# A fitted model's guesses for materials that may not exist (not calculations)

According to ML-r2SCAN+rVV10, Y2Ti2Se5S2 (space group P1) has an estimated least direct gap of 0.51 eV.
At the ML-DFT-HSE06 level, BaHg2O2Cl2 (space group P4/mbm, no. 127) shows an estimated least direct gap of 3.21 eV.
At the ML-DFT-HSE06 level, CaCd15Be8O24 (space group P1) shows an estimated least direct gap of 2.25 eV.
According to ML-r2SCAN+rVV10, Hf5Ta3Nb2O15F15 (space group P312, no. 149) has an estimated least direct gap of 3.66 eV.
According to ML-DFT-HSE06, magnesium titanium fluoride (MgTiF6) (space group P-1, no. 2) has an estimated least direct gap of 6.79 eV.
According to ML-DFT-r2SCAN, Gd3Y2Er3O12 (space group P1) (remark: 4f levels left out) has an estimated least direct gap of 4.45 eV.
At the ML-DFT-HSE06 level, barium calcium neptunium oxide (Ba3CaNp2O9) (space group C2/m, no. 12) shows an estimated least direct gap of 3.06 eV.
According to ML-DFT-r2SCAN, Ba3Ca4MgAs4H4 (space group P2/c) has an estimated least direct gap of 1.68 eV.
According to ML-r2SCAN+rVV10, Cs2TiBr5F (space group Pc, no. 7) has an estimated least direct gap of 1.91 eV.
According to ML-r2SCAN+U+rVV10, tungsten titanium oxide (WTiO5) (space group Cc, no. 9) has an estimated least direct gap of 2.82 eV.
According to ML-DFT-r2SCAN, cadmium manganese sulfide (Cd2MnS3) (space group Cm, no. 8) has an estimated least direct gap of 1.72 eV.
At the ML-r2SCAN+rVV10 level, Ba2AlO3Br (space group P4/nmm) shows an estimated least direct gap of 3.64 eV.